- α-Ga2O3(0001)–CoGa interface: ML-DFT-r2SCAN interfacial energy γ 1.17 J/m²
- Sn6GeTe3S6 (space group P21/m), interstitial S: ML-DFT-HSE06 (remark: further charges may be stable) trap level Et − Ev (+1/0) 0.16 eV
- non-crystalline Ta0.63Al0.29Te0.08O2.17: ML-r2SCAN+rVV10 (remark: a learned potential made the glass) energy of formation -2.92 eV per atom
- interface between a-Sc0.6Zr0.4O1.7 and 4H-SiC: ML-r2SCAN with hybrid band edges (remark: a learned potential made the glass; this method failed a lab check) conduction band offset (Sc0.6Zr0.4O1.7 minus 4H-SiC) 0.46 eV